Machine-learning estimates, not calculations

ML-predicted HSE06 predicts that S on O's site next to interstitial Cr in β-Ga2O3 has a binding energy at E_F = mid-gap of 0.03 eV. ML-predicted HSE06 predicts that a single Ga atom replacing O adjacent to Mo at a site normally held by Y in bixbyite Y2O3 has a neutral-state association energy of 2.51 eV. ML-HSE06 gives Sr replacing a Zr atom paired with substitutional Zr on the O sublattice in HfZrO4 (space group Pc) (an ordered alloy) a binding energy associated with Sr_Zr(-2) + Zr_O(0) → Sr_Zr–Zr_O(-2) of 0.67 eV. ML-estimated HSE06 gives F on O's site next to Te on O's site in alpha-quartz GeO2 (space group P3121) a complex binding energy, F_O(+1) + Te_O(0) → F_O–Te_O(+1) of 0.76 eV. ML-predicted HSE06 predicts that the Sn_W substitutional defect immediately neighbouring the Si_W substitutional defect in 2H-WSe2 (space group P63/mmc) has a binding energy (attraction positive) for Si_W(0) + Sn_W(-1) → Si_W–Sn_W(-1) of 0.27 eV. estimated HSE06 gives a single Li atom replacing Si as a nearest neighbour of the Si_i defect in α-quartz SiO2 an energy released by the reaction Li_Si(-2) + Si_i(+2) → Li_Si–Si_i(0) of 6.43 eV. ML-predicted HSE06 gives C on O's site next to Ca on In's site in bixbyite In2O3 a binding energy (positive if they attract) (between neutral defects) of 3.17 eV. estimated HSE06 predicts that Pt on Ge's site next to interstitial Be in diamond-cubic Ge has a binding energy (positive if they attract) (Fermi level at mid-gap) of 1.42 eV. ML-HSE06 predicts that the 1NN complex of a single Sn atom replacing In with B occupying one In site in crystalline InGaZnO4, with Ga and Zn ordered in rows has a neutral-state association energy of 0.06 eV. surrogate HSE06 predicts that the nearest-neighbour pair of F substituting for O and one Cd atom in place of a host Al atom in rhombohedral LaAlO3 has a complex binding energy, Cd_Al(0) + F_O(+1) → Cd_Al–F_O(+1) of 0.33 eV. ML-HSE06 predicts that B on Al's site next to interstitial K in wurtzite AlN (space group P63mc) has a binding energy associated with B_Al(+1) + K_i(+1) → B_Al–K_i(+2) of 0.18 eV. surrogate HSE06 gives a complex of a Se atom occupying an O site and Ta on the Zn site in wurtzite ZnO a pair binding energy (Se_O(0) + Ta_Zn(+3) → Se_O–Ta_Zn(+3)) of -0.03 eV. estimated HSE06 gives a complex of F on the C site and P substituting for C in diamond a complex binding energy with E_F at mid-gap of 2.67 eV. estimated HSE06 gives Br on As's site next to a vacancy of As in zinc-blende GaAs a binding energy (attraction positive) for Br_As(+2) + v_As(+1) → Br_As–v_As(+3) of -0.14 eV. ML-predicted HSE06 predicts that one Mn atom in an interstitial position and La occupying one Hf site on neighbouring sites in monoclinic HfO2 has a binding energy (positive if they attract) (Fermi level at mid-gap) of 0.7 eV. ML-predicted HSE06 predicts that Bi on Si's site next to interstitial Li in Si-I has a pair binding energy at total charge +2 of -0.36 eV.